germanium dichloride (GeCl₂) (space group Fm-3m) by ML-PBE0 => predicted band-gap energy 4.18 eV
CoBO₃ (space group P-1) by ML-DFT-HSE06 => predicted band-gap energy 3.04 eV